We used a machine-learned model to estimate what the named method would give for every value below; these are not calculations or measurements. Some random noise has been added.

Entry for a layer of cobalt aluminide (110) on a substrate of molybdenum diboride (01-12) with an amount of boron equivalent to 3/4 ML sandwiched between them (remark: not checked against measurements): ML-predicted DFT-r2SCAN relaxed work of adhesion = about 3.59 J/m2.
Here the pairwise binding energy for single-layer tungsten disulfide with a single W vacancy sitting right next to the silver adatom (remark: all defects neutral) is given by ML-predicted DFT-HSE06 as about 3.48 eV.
Density functional theory with ML-predicted DFT-r2SCAN puts the segregation energy (minimum dopant energy over interface sites minus its energy within the semiconductor) for one fluorine atom in an interstitial position at an interface site in the a-Sc0.9Si0.1O1.55/germanium(100) stack (remark: an idealized interface; a learned potential made the glass) at -1.31 eV.
The ML-predicted DFT-HSE06 data give the pairing energy (neutral pair from neutral constituents, positive if bound) for Mg incorporated on the Ga sublattice adjacent to Cd incorporated on the Ga sublattice in zinc-blende GaP as about 0.7 eV.
